Rb₂SrZn₂S₄ in C2/m, No. 12 was studied in ML-r2SCAN + spin-orbit coupling, where its r2SCAN-calculated gap including spin-orbit effects equals 2.74 eV. Within ML-r2SCAN + spin-orbit coupling, SrCaAg₄Te₄ in C2/c, No. 15 is found to have a r2SCAN-calculated gap including spin-orbit effects of 0.96 eV. Within ML-r2SCAN + spin-orbit coupling, SrAg₂V₂O₇ in Immm, No. 71 is found to have a r2SCAN-calculated gap including spin-orbit effects of 2.05 eV. Te2SrO6 in P-31m was studied in ML-r2SCAN + spin-orbit coupling, where its r2SCAN-calculated gap including spin-orbit effects equals 1.95 eV.